Rough figures, taken from calculations and perturbed at random

Formula	Space group	Case	Functional	Remark	Result
bixbyite In2O3	-	W on the In sublattice and C on the O sublattice on neighbouring sites	approximate HSE06	a level of C_O–W_In may be missing	binding energy (positive if they attract) (C_O(+2) + W_In(+3) + 4 e⁻ → C_O–W_In(+1)) 2.63 eV
hexagonal La2O3	-	vacancy left by a missing O atom next to a single N atom replacing O	approximate HSE06	N_O–v_O(+6) has rearranged away from the named sites; N_O–v_O(+6) may not be converged; N_O(+4) may not be converged; a level of N_O–v_O may be missing	binding energy (positive if they attract) (N_O(+4) + v_O(+2) → N_O–v_O(+6)) -0.77 eV
β-Ga2O3	C2/m	calcium substituting for gallium next to a Zr_Ga substitution	approximate HSE06	-	binding energy (positive if they attract) (between neutral defects) 3.93 eV
monoclinic HfO2	P21/c	C_O-F_i pair	approximate HSE06	the host may rearrange around C_O–F_i(-1); C_O–F_i can rearrange into a lower defect	0/-1 level relative to the VBM 3.55 eV
wurtzite GaN	-	Cd on Ga's site next to interstitial F	approximate HSE06	Cd_Ga–F_i can rearrange into a lower defect; F_i can rearrange into a lower defect	binding energy (positive if they attract) (Cd_Ga(-1) + F_i(-1) → Cd_Ga–F_i(-2)) -0.25 eV
Si-I	-	Zn-on-Si substitution and N at a site normally held by Si side by side	approximate HSE06	-	binding energy evaluated at mid-gap 1.92 eV
β-Si3N4	-	single O interstitial paired with an empty Si lattice site at nearest-neighbour distance	approximate HSE06	v_Si–O_i(0) can rearrange into a lower defect; v_Si–O_i can rearrange into a lower defect; v_Si can rearrange into a lower defect	binding energy (positive if they attract) (between neutral defects) 2.1 eV
monoclinic ZrO2	-	Cl-on-O substitution paired with Nb at a site normally held by Zr at nearest-neighbour distance	approximate HSE06	-	transition level above valence band (0/-1) 5.02 eV
2H-MoS2	P63/mmc	substitutional F on the S site directly beside the H interstitial	approximate HSE06	-	charge-neutral pair binding energy 0.98 eV
corundum (Al2O3)	-	Ga on Al's site next to Zn on Al's site	approximate HSE06	-	binding energy of the complex formed via Ga_Al(0) + Zn_Al(+1) → Ga_Al–Zn_Al(+1) 0.32 eV
Hf0.5Zr0.5O2 in hafnia's polar orthorhombic form, with Hf and Zr in alternate (001) planes	-	Al on Zr's site next to W on Hf's site	approximate HSE06	some electrons of Al_Zr–W_Hf(-4) may be the host's own; some electrons of W_Hf(-3) may be the host's own	energy released by the reaction Al_Zr(-1) + W_Hf(-3) → Al_Zr–W_Hf(-4) -0.32 eV
orthorhombic Si2N2O	-	S on N moving with a neighbouring V_N carrying total charge +2	approximate r2SCAN	At the highest saddle the closed shell isn't the lowest electronic state	diffusion barrier (along [0 0 1]) 4.66 eV
ZB GaAs	-	nearest-neighbour pair of Ga occupying one As site and substitutional N on the As site	approximate HSE06	-	binding energy (positive if they attract) (Ga_As(-2) + N_As(0) → Ga_As–N_As(-2)) 0.39 eV
rutile SnO2	-	complex of Sb on the Sn site and Zn replacing a Sn atom	approximate HSE06	-	transition level above valence band (+2/+1) 0.56 eV
4H-SiC	-	nearest-neighbour pair of the C vacancy and Sc on the Si sublattice	approximate HSE06	-	binding energy (positive if they attract) (Sc_Si(-1) + v_C(+1) → Sc_Si–v_C(0)) 2.38 eV
hafnon, HfSiO4	-	Al_Si substitution paired with a missing oxygen atom	approximate HSE06	-	binding energy of the +2 complex 1.54 eV
ZB InP	-	substitutional N on the P site next to the H interstitial	approximate HSE06	-	binding energy evaluated at the conduction band's bottom 1.41 eV
diamond	-	first-neighbour pair formed by one O atom in place of a host C atom and one As atom in place of a host C atom	approximate HSE06	As_C–O_C(0) has rearranged away from the named sites; As_C–O_C(-1) is lower with its parts further apart	(0/-1) level measured from the valence band maximum 3.13 eV
wurtzite BeO	P63mc	H interstitial in the first coordination shell of F on the O sublattice	approximate HSE06	-	ε(0/-2) above the valence band maximum 8.21 eV
wurtzite AlN	P63mc	carbon replacing a nitrogen atom next to sulfur on the nitrogen site	approximate HSE06	-	transition level above valence band (+1/0) 1.46 eV
zinc-blende AlAs	-	Te_As-V_Al complex	approximate HSE06	v_Al can rearrange into a lower defect	binding energy for Te_As(+1) + v_Al(0) → Te_As–v_Al(+1) 1.2 eV
fluorite CaF2	-	Na on Ca's site next to Y on Ca's site	approximate HSE06	-	binding energy (positive if they attract) (Na_Ca(0) + Y_Ca(+1) → Na_Ca–Y_Ca(+1)) 0.22 eV
cubic BN	-	nearest-neighbor pair of a vacancy on the N site and C substituting for N	approximate HSE06	C_N–v_N can rearrange into a lower defect	transition level above valence band (0/-1) 5.19 eV
alpha-Ge	-	Ge vacancy	approximate HSE06	-	transition level for -1/-2 relative to the VBM 0.18 eV
zinc-blende GaP	F-43m	S on P's site next to a vacancy of P	approximate HSE06	the host may rearrange around S_P–v_P(0); S_P–v_P(-1) can rearrange into a lower defect; the host may rearrange around S_P–v_P(-1); S_P–v_P can rearrange into a lower defect	location of ε(0/-1) above the valence band edge 1.72 eV
α-quartz SiO2	-	potassium atom at an interstitial site beside gallium at a silicon site	approximate HSE06	the host may rearrange around Ga_Si–K_i(-2); some electrons of Ga_Si–K_i(-2) may be the host's own; the host may rearrange around K_i(-1)	binding energy (positive if they attract) (Ga_Si(-1) + K_i(-1) → Ga_Si–K_i(-2)) 0 eV
crystalline InGaZnO4, with Ga and Zn ordered in rows	-	Sn on In's site next to interstitial O	approximate HSE06	-	binding energy (positive if they attract) (between neutral defects) 0.09 eV
bixbyite Y2O3	-	nearest-neighbour pair of Ge at a site normally held by Y and N at a site normally held by O	approximate HSE06	-	binding energy (positive if they attract) (Ge_Y(-1) + N_O(-1) → Ge_Y–N_O(-2)) 0.37 eV